Rough figures, taken from calculations and perturbed at random.

Density functional theory with approximate hybrid DFT (HSE06) puts the E_bind (neutral defects, energy released on pairing) for Mg on Al's site next to interstitial H in theta-Al2O3 (C2/m) at 5.51 eV.
At the approximate DFT (r2SCAN) level, the solute segregation energy ΔE_seg referenced to a bulk-like site in Ge for the GaAs/Ge(001) heterojunction with Se replacing an interfacial Ge atom (sheet concentration of 1.55×10¹⁴ atoms/cm²) is about -0.31 eV.
Density functional theory with approximate hybrid DFT (HSE06) puts the E_bind (neutral defects, energy released on pairing) for Ag on Zn's site next to a vacancy of O in wurtzite ZnO (P63mc) at 2.30 eV.
Modelling a pair made of zinc incorporated on the aluminum sublattice and lanthanum incorporated on the aluminum sublattice (Zn_Al–La_Al) in alpha-alumina (remark: the host may rearrange around La_Al–Zn_Al(+2)) with approximate hybrid DFT (HSE06), one finds that the ε(+/2+) − Ev is 0.0 eV.
Q: What is the approximate r2SCAN+rVV10 with HSE06 band edges VBO (Sm2O2Te relative to Bi2Te3) for rhombohedral Bi2Te3(0001) covered by tetragonal Sm2O2Te(103) (remark: 4f levels left out)? A: 0.93 eV.
For reference, the approximate DFT (r2SCAN) dopant energy in bulk In0.25Ga0.75As relative to bulk GaAs for Sc in place of Ga or In at the interface of In0.25Ga0.75As on GaAs(001) (1.56×10¹⁴ per cm²) is about -0.3 eV.
Property: VBO (MgF2 relative to Ge2ON2); system: P42/mnm MgF2(100) on Cmc21 Ge2ON2(110); approximate r2SCAN+rVV10 with HSE06 band edges value: about -3.9 eV.
